a-SiO2/a-HfO2 heterostructure with a ternary oxide interlayer of 75 cation% Sr and 25 cation% Sm
functional: ML-r²SCAN
remark: a learned potential made the glass; this method failed a lab check; the HfO2 is largely crystalline
threshold voltage shift ΔVth: -1.026 V

rhombohedral Ni2MnTiO6 (nickel manganese titanium oxide) [No. 146]
functional: ML-r2SCAN+U
electron effective mass: 2.72 m_0

Mg3ZnTe4 [I-42m], interstitial Te, in the growth that favours it most
functional: ML-r2SCAN with HSE06 band edges
remark: further charges may be stable
midgap formation energy: 1.68 eV

orthorhombic Er2Cu2O5 (erbium copper oxide) [No. 33]
functional: ML-r2SCANh
formation energy per atom: -2.56 eV atom⁻¹

a-SiO2/a-HfO2 heterostructure with a ternary oxide interlayer of 50 cation% Ra and 50 cation% Tl
functional: ML-r²SCAN
remark: a learned potential made the glass; this method failed a lab check; the HfO2 is largely crystalline
threshold voltage shift ΔVth: -1.298 V

ScMnCr2Ga [Imm2], neutral Mn vacancy, Mn-rich
functional: ML-r²SCAN
formation enthalpy: 1.49 eV

monoclinic Li2GeSe3 [No. 8]
functional: ML-r2SCAN+rVV10
valence-band hole effective mass: 1.06 m_0

melt-quenched amorphous Si13Te72S15
functional: ML-r2SCAN+rVV10
remark: a learned potential made the glass
modulus of elasticity: 17.4 GPa